# Learned estimates of DFT results for materials that may not exist (not first-principles results)

With ML-DD-r2SCANH with spin-orbit coupling, we obtain for CaYAgSe3 in P21/m an estimated Eg of 1.82 eV.